Within an ML model of a dielectric-dependent hybrid + spin-orbit coupling, the LaₓBi₁₋ₓScO₃ (x = 0.5)–La₀.₅Bi₀.₅Al₀.₂₅Sc₀.₇₅O₃ heterointerface (substrate: PrScO₃(001)) (remark: this method failed a lab check) is found to have a conduction-band offset (La₀.₅Bi₀.₅Al₀.₂₅Sc₀.₇₅O₃ minus La₀.₅Bi₀.₅ScO₃) of -0.16 eV.
Within ML-r2SCAN+rVV10 with HSE06 band edges, the Ta self-interstitial (Taᵢ) in InTaS₄ (space group F-43m) (remark: further charges may be stable) is found to have a donor level (1+/0) above Ev of 1.58 eV.
Within ML-r²SCAN, Zr₁₁Sc₂Sn₄Ge₃C₅ (space group P3m1) is found to have a direction-averaged coefficient of linear thermal expansion (CLTE) at 300 K of 8.1 ppm/°C.
BaLi(C₂O₄)(SO₃)·3H₂O (space group P-1) was studied in ML-r2SCAN+rVV10, where its electron effective mass m* equals 10.6 m_0.
Cd on the Ge site (CdGe) in Li₄CdGe₂Te₇ (space group Cc) was studied in ML-HSE (remark: further charges may be stable), where its donor level (1+/0) above Ev equals 0.24 eV.
ZrW₂(110) on a CdTe(110) substrate was studied in ML-r2SCAN+rVV10 (remark: this method failed a lab check), where its separation work equals 2.25 J m⁻².
Within ML-r²SCAN, the (212) facet of BaNiPd₂ (space group P4/mmm) is found to have a vacuum work function of 2.80 eV.
a-GeTeSe (atomic ratio Ge:Te:Se = 15:11:74) was studied in ML-r2SCAN+rVV10 (remark: a learned potential made the glass), where its energy of formation equals -0.04 eV/atom.
Within ML-r2SCAN+rVV10, (NH₄)₂PtBr₆ (space group Fm-3m) is found to have an electron effective mass m* of 0.46 m_0.
Within ML-r²SCAN, CaY8Bi7Te24 (space group R3m) is found to have a shear modulus G of 9.6 GPa.
Ca₃GeI₄Br₄ (space group P1) was studied in ML-HSE, where its predicted E_gap equals 3.92 eV.
InSiTe (space group R-3m) was studied in ML-r2SCAN and r2SCAN+rVV10, where its ε_inf equals 9.6.
Within ML-r2SCAN with HSE06 band edges, the Sn/AlN(0001) contact (remark: this method failed a lab check) is found to have a barrier height ΦBn of 2.10 eV.
a CoAl(110) coating on YB₂(10−11) was studied in ML-r2SCAN+rVV10 (remark: this method failed a lab check), where its ideal work of separation (W_sep) equals 2.99 J m⁻².
The (010) facet of Hf₃Co₂Si₃ (space group Cmcm) was studied in ML-r²SCAN, where its r2SCAN-calculated nitrogen adsorption energy ΔE_N equals -1.74 eV.
Zn0.8125Mg0.1875S0.1875Te0.8125/MgS0.25Te0.75 on InP(001) was studied in ML-HSE06 + spin-orbit coupling (remark: this method failed a lab check), where its conduction-band offset (MgS₀.₂₅Te₀.₇₅ minus Zn₀.₈₁₂₅Mg₀.₁₈₇₅S₀.₁₈₇₅Te₀.₈₁₂₅) equals 0.16 eV.
The (110) facet of GaNiSbO₅ (space group C2/c) was studied in ML-r²SCAN, where its surface energy per unit area equals 1.16 J m⁻².
Within ML-r²SCAN, Y₂NbAg₂₄ (space group P-4m2) is found to have a shear modulus G of 26.6 GPa.
Within ML-r2SCAN+rVV10, La₅BiSe₄ (space group Immm) is found to have a K0 of 70 GPa.
Within ML-r²SCAN, Pt₂IrZn₆ (space group C2/m) is found to have a K0 of 165 GPa.
Within ML-HSE, a-Si–Mg–O–N (26.3 at.% Si, 15.4 at.% Mg, 39.1 at.% O and 19.2 at.% N) (remark: a learned potential made the glass) is found to have a predicted band gap Eg including band-tail states of 4.28 eV.
Within ML-r²SCAN, an isolated Mn impurity in zirconium (Zr) (space group P6₃/mmc) is found to have an E_sol relative to the pure solute element of 0.36 eV.
Within ML-r2SCAN+rVV10, a-SiAsSe (atomic ratio Si:As:Se = 44:26:30) (remark: a learned potential made the glass) is found to have a Young's modulus of elasticity of 37.9 GPa.
Mn₄AgTe₁₈Pd₃Se₆ (space group Pmm2) was studied in ML-HSE, where its predicted E_gap equals 0.00 eV.
amorphous Al37Si33B30 oxynitride with 51% N was studied in ML-r2SCAN with HSE06's shift (remark: a learned potential made the glass; this method failed a lab check), where its predicted Tauc-plot optical bandgap equals 4.99 eV.
Within ML-r2SCAN+rVV10 with HSE06 band edges, 1L-arsenene supported on Ru(10-10) (remark: this method failed a lab check) is found to have a barrier height ΦBn of 0.96 eV.
Within ML-r²SCAN, the (0001) facet of KCrSeS (space group R3m) is found to have a surface energy per unit area of 0.56 J m⁻².
The (0001) facet of BiMnS₂ (space group R-3m) was studied in ML-r²SCAN, where its surface energy per unit area equals 0.31 J m⁻².
The (001) surface of Sc3Fe8Al (space group Immm) was studied in ML-r²SCAN, where its surface energy per unit area equals 2.03 J m⁻².
The (010) facet of lutetium(III) telluride (Lu₂Te₃) (space group Fddd) was studied in ML-r²SCAN, where its ionisation energy equals 5.22 eV.
Fm-3m TiC(100) on I4/mmm Ca4As2O(001) was studied in ML-r2SCAN+rVV10 (remark: this method failed a lab check), where its separation work equals 0.90 J m⁻².
Within ML-r2SCAN+rVV10, R-3m RbTmS2(10-11) on Fm-3m MgO(100) (remark: this method failed a lab check) is found to have a separation work of 0.25 J m⁻².